Surrogate-model predictions

* alpha-aluminium oxide [R-3c], arsenic-vacancy pair (As(Al)–Vac(Al)): ML-predicted HSE06 binding energy (positive if they attract) (Fermi level at the valence band's top) -0.76 eV
* α-calcium fluoride, tungsten-yttrium pair (W(Ca)–Y(Ca)): surrogate HSE06 binding energy (positive if they attract) (W_Ca(0) + Y_Ca(+1) → W_Ca–Y_Ca(+1)) 0.24 eV
* cuprite dicopper oxide, lithium-cobalt pair (Li(Cu)–Co(i)): estimated HSE06 binding energy (positive if they attract) (Li_Cu(0) + Co_i(+2) → Li_Cu–Co_i(+2)) 0.39 eV
* HfO2 [Pca21], Zr on Hf's site next to interstitial K: ML-estimated HSE06 binding energy (positive if they attract) (between neutral defects) 0.5 eV
* tetragonal strontium titanium oxide, carbon-vacancy pair (C(Sr)–Vac(Ti)): ML-HSE06 binding energy (positive if they attract) (C_Sr(0) + v_Ti(-4) → C_Sr–v_Ti(-4)) 0.62 eV
* diamond cubic Si [Fd-3m], Au on Si's site next to interstitial Co: ML-predicted HSE06 binding energy (positive if they attract) (Au_Si(0) + Co_i(+1) → Au_Si–Co_i(+1)) 0.65 eV
* α-quartz SiO2 [P3221], Ge on Si's site next to Zn on Si's site: estimated HSE06 binding energy (positive if they attract) (Ge_Si(0) + Zn_Si(0) → Ge_Si–Zn_Si(0)) 0.26 eV
* wurtzite GaN [P63mc], vacancy of Ga next to a vacancy of Ga: estimated HSE06 binding energy (positive if they attract) (between neutral defects) 1.22 eV
* α-germanium, gallium-tellurium pair (Ga(Ge)–Te(Ge)): ML-predicted HSE06 binding energy (positive if they attract) (between neutral defects) 1.58 eV
* ordered Hf0.5Zr0.5O2 [Pc], carbon-fluorine pair (C(i)–F(i)), an ordered alloy: ML-estimated HSE06 binding energy (positive if they attract) (between neutral defects) 2.54 eV
* wurtzite aluminum nitride, zinc-oxygen pair (Zn(Al)–O(i)): ML-estimated HSE06 binding energy (positive if they attract) (Zn_Al(0) + O_i(0) → Zn_Al–O_i(0)) 0.65 eV
* cassiterite (stannic oxide), calcium-magnesium pair (Ca(Sn)–Mg(Sn)): ML-estimated HSE06 binding energy (positive if they attract) (Fermi level at mid-gap) 0.55 eV
* wurtzite ZnO [P63mc], Sn on Zn's site next to interstitial Mn: ML-predicted HSE06 binding energy (positive if they attract) (Fermi level at the conduction band's bottom) 0.76 eV
* monoclinic zirconium oxide [P21/c], tellurium-nitrogen pair (Te(O)–N(i)): ML-HSE06 binding energy (positive if they attract) (Te_O(0) + N_i(-2) → Te_O–N_i(-2)) 0.34 eV
* 2H-MoS2 [P63/mmc], Ca on Mo's site next to Na on Mo's site: ML-estimated HSE06 binding energy (positive if they attract) (Ca_Mo(-2) + Na_Mo(-1) → Ca_Mo–Na_Mo(-3)) 0.44 eV
* β-Si3N4 [P63/m], Ag on Si's site next to interstitial O: surrogate HSE06 binding energy (positive if they attract) (Ag_Si(-1) + O_i(0) → Ag_Si–O_i(-1)) 1 eV